Machine-learning estimates, not calculations

YRh2(110)/HfB12(110) by estimated r²SCAN+rVV10 => work of separation 5.06 J/m²